Estimates, from a fitted model

# ML-estimated C44 [GPa]; ML-estimated linear expansion coefficient [ppm/°C]; ML-estimated shear modulus G [GPa]
Ho$_3$Pt$_8$W = 92, 9.7, 77
Fd-3m V2Sn = 72, 10.6, 68
Al6TcRu = 82, 11.3, 75
Ca4TiTe6 = 22.2, 18.0, 20
TiGaPdC = 80, 10.5, 74
BaClF$_5$Zr = 18.4, 18.4, 22
RbBaF$_3$ = 14.0, 22.9, 17
Ga$_{0.0943}$Fe$_{0.8487}$O = 55, 11.4, 53
Zr$_{0.18}$Cd$_{0.82}$O$_2$ = 33.6, 13.1, 39
Ni$_2$O = 59, 12.7, 56
Fd-3m YP2 = 50.0, 10.3, 50
Rb3LuP2O8 = 29.0, 19.7, 30
Sr(HO)$_2$ = 12.0, 14.1, 20
P0.88Cr0.12 = 25.2, 10.1, 47
I4/mmm Co2NdSn2 = 55, 13.0, 49
Nb$_3$Si$_{0.138}$Sn$_{0.782}$ = 50.0, 9.0, 48
Sr$_{0.12}$Al$_{1.98}$Fe$_{0.47}$Cu$_{2.187}$Si$_3$Ni$_{0.243}$O$_{12}$ = 89, 4.6, 90
CsRbCl$_2$ = 5.6, 42.3, 8
P0.9Pt0.1 = 56, 8.9, 51
Ta$_3$Sb$_7$ = 76, 9.0, 72
Mn$_3$Co$_2$(CdO$_4$)$_3$ = 52, 7.6, 55
LiYH4 = 41.2, 18.8, 45
Fm-3m Pt0.93Ru0.07 = 81, 8.9, 65
YCl6 = 4.24, 31.4, 5.1